Machine-learning estimates, not calculations

- rhombohedral arsenic(0001) covered by cubic tantalum carbide (100): ML-predicted r2SCAN+rVV10 work of separation 0.99 J/m²
- triclinic HZO(001) [baddeleyite (001)] covered by cubic trivanadium silicide (100): ML-predicted r2SCAN+rVV10 (remark: this method failed a lab check: work of separation) work of separation 2.22 J/m²
- Fm-3m SrS(100) on P4/nmm TmOI(001): ML-predicted r2SCAN+rVV10 work of separation 0.25 J/m²
- rhombohedral NaRhO2(10-14) covered by tetragonal CuAu(101): ML-predicted r2SCAN+rVV10 (remark: this method failed a lab check: work of separation) work of separation 1.35 J/m²
- cubic rubidium iodide (100) covered by cubic yttrium dodecaboride (110): ML-predicted r2SCAN+rVV10 (remark: this method failed a lab check: work of separation) work of separation 0.52 J/m²
- Pm-3m BaSnO3(100) on Cmcm InI(111): ML-predicted r2SCAN+rVV10 work of separation 0.83 J/m²
- thallium(0001)/tantalum disilicide (0001) interface: ML-predicted r2SCAN+rVV10 (remark: this method has passed no lab check, and failed one on pairs that react) work of separation 1.53 J/m²
- P63mc InN(11-20) on C2/m BaBiO3(10-1): ML-predicted r2SCAN+rVV10 work of separation 1.4 J/m²
- trigonal calcium iodide (0001) covered by rhombohedral RbTmS2(10-14): ML-predicted r2SCAN+rVV10 work of separation 0.23 J/m²
- cubic ZrIr3(100) covered by cubic lanthanum tristannide (100): ML-predicted r2SCAN+rVV10 work of separation 3.89 J/m²
- P4/mmm CoPt(001) on P21/c Pd7Se2(10-1): ML-predicted r2SCAN+rVV10 work of separation 3.62 J/m²
- rhombohedral La2GeI2(0001) covered by AlB2-type yttrium disilicide (10-11): ML-predicted r2SCAN+rVV10 (remark: this method failed a lab check: work of separation) work of separation 0.33 J/m²
- α-Mg3Sb2(0001) covered by rhombohedral KTbS2(0001): ML-predicted r2SCAN+rVV10 work of separation 0.57 J/m²
- A-type neodymium oxide (0001) covered by cubic rhodium silicide (100): ML-predicted r2SCAN+rVV10 (remark: this method failed a lab check: work of separation) work of separation 1.26 J/m²
- fluorite-type nickel disilicide (111) covered by tetragonal hafnium dihydride (101): ML-predicted r2SCAN+rVV10 work of separation 2.36 J/m²
- P42/mnm TiO2(110) on P21/m ZrSe3(001): ML-predicted r2SCAN+rVV10 work of separation 0.22 J/m²